Task: estimate the ML-r²SCAN result for AlRaF₅ (space group C2/c).
Answer: electron DOS mass mde 0.51 m0

Task: estimate the ML-r²SCAN result for BiAu₄Mg₅ (space group P4/mmm).
Answer: cohesive energy with SOC 2.93 eV/atom

Task: estimate the ML-r²SCAN+rVV10 result for the (001) facet of ScCuPbTe₃ (space group Cmcm) (from the bulk band edges).
Answer: electron affinity (EA) 4.26 eV

Q: What does ML-r²SCAN+rVV10 give for the In (101) [I4/mmm]/Ni₃N (0001) [P6₃22] interface?
A: The work function difference (film minus the substrate) is -1.28 eV.

Task: estimate the ML-r²SCAN result for V₄GeC₂Al (space group P6̄m2).
Answer: average interband ε₂ between 800 and 2500 nm 35.1

Q: What does ML-r²SCAN+rVV10 give for LiGdBaTe₃ (space group Cmcm) (300 K)?
A: The frequency ω at which the normalized cumulative κL reaches 90% is 91 1/cm.

Q: What does ML-r²SCAN+U give for Al₂Ni₃GeS₈ (space group Pmna)?
A: The energy of the lowest non-ferromagnetic order relative to the ferromagnetic state is -44 meV per magnetic atom.

Q: What does ML-r²SCAN give for YAsF₈ (space group P2₁/m) (300 K)?
A: The phonon thermal diffusivity is 0.57 mm²/s.